Estimated by a model fitted to DFT

formula, functional, remark, work of separation [J/m²]
film of PtIn2(110) (Fm-3m) on nickel(111) (Fm-3m), surrogate r²SCAN+rVV10, -, 3
film of Pt2Si3(0001) (P63/mmc) on aluminum phosphide (111)A (F-43m), surrogate r²SCAN+rVV10, this method failed a lab check: work of separation, 2.1
film of cobalt(0001) (P63/mmc) on Zr3GeO8(001) (I-42m), surrogate r²SCAN+rVV10, this method failed a lab check: work of separation, 1.4
film of terbium arsenide (100) (Fm-3m) on Nb4N5(100) (I4/m), surrogate r²SCAN+rVV10, -, 1.6
film of KErS2(10-14) (R-3m) on gallium antimonide (110) (F-43m), surrogate r²SCAN+rVV10, -, 0.4
film of diplatinum silicide (100) (I4/mmm) on YbHg(100) (Pm-3m), surrogate r²SCAN+rVV10, -, 3.4
film of NbRu(101) (P4/mmm) on boron nitride (0001) (P63/mmc), surrogate r²SCAN+rVV10, this method failed a lab check: work of separation, 0.9
film of PbTi3O7(001) (P21/m) on Cu2MgSiSe4(010) (Pmn21), surrogate r²SCAN+rVV10, -, 0.7
film of potassium magnesium hydride (100) (Pm-3m) on calcium cyanamide (11-20) (R-3m), surrogate r²SCAN+rVV10, -, 0.4
film of LiAlGe(110) (F-43m) on rhodium(III) sulfide (010) (Pbcn), surrogate r²SCAN+rVV10, -, 1.9
film of niobium diantimonide (10-1) (C2/m) on lutetium nitride (100) (Fm-3m), surrogate r²SCAN+rVV10, this method failed a lab check: work of separation, 0.8
film of LaGa2(0001) (P6/mmm) on molybdenum(110) (Im-3m), surrogate r²SCAN+rVV10, -, 3.7
film of diiron boride (001) (I4/mcm) on dysprosium dihydride (110) (Fm-3m), surrogate r²SCAN+rVV10, -, 2.6
film of protactinium(110) (I4/mmm) on palladium silicide (0001) (P-62m), surrogate r²SCAN+rVV10, -, 4
P4/mmm CoPt(100) on P63/mmc AuSn(0001), surrogate r²SCAN+rVV10, -, 3.2
film of silver subfluoride (10-10) (P-3m1) on iron rhodium (110) (Pm-3m), surrogate r²SCAN+rVV10, -, 2.4
film of yttrium antimonide (100) (Fm-3m) on titanium nitride (100) (Fm-3m), surrogate r²SCAN+rVV10, -, 1
film of tin dioxide (100) (P42/mnm) on SrMg2Sb2(0001) (P-3m1), surrogate r²SCAN+rVV10, -, 1.2
film of potassium auride oxide (110) (Pm-3m) on copper aluminum ditelluride (110) (I-42d), surrogate r²SCAN+rVV10, -, 0.8
film of nickel disilicide (111) (Fm-3m) on discandium carbide (0001) (P-3m1), surrogate r²SCAN+rVV10, -, 3.2
film of scandium monosulfide (100) (Fm-3m) on Pd7Se4(010) (P21212), surrogate r²SCAN+rVV10, -, 2
film of titanium diboride (10-11) (P6/mmm) on YGe(001) (Cmcm), surrogate r²SCAN+rVV10, -, 2.1
film of palladium silicide (10-10) (P-62m) on MgSe2(110) (Pa-3), surrogate r²SCAN+rVV10, this method failed a lab check: work of separation, 1.7
film of CuAu(101) (P4/mmm) on palladium ditelluride (0001) (P-3m1), surrogate r²SCAN+rVV10, -, 1.3
film of platinum diselenide (0001) (P-3m1) on lanthanum monotelluride (100) (Fm-3m), surrogate r²SCAN+rVV10, -, 1.3
film of mercuric fluoride (110) (Fm-3m) on lanthanum aluminate (110) (Pm-3m), surrogate r²SCAN+rVV10, -, 2.7
P21/c PrCuS2(001) on C2/c SrGeO3(10-1), surrogate r²SCAN+rVV10, -, 0.7
Fm-3m ScSb(100) on Pm-3m ThTe(110), surrogate r²SCAN+rVV10, -, 1.1
R-3m TlErS2(0001) on Fd-3m Ge(110), surrogate r²SCAN+rVV10, -, 0.4
film of tantalum diarsenide (10-1) (C2/m) on indium(110) (I4/mmm), surrogate r²SCAN+rVV10, -, 1
beryllium(0001) coating on molybdenum trioxide (100), surrogate r²SCAN+rVV10, this method failed a lab check: a work of adhesion's change between two substrates, 2.6
Pa-3 SrN2O6(110) on F-43m GaSb(110), surrogate r²SCAN+rVV10, -, 0.3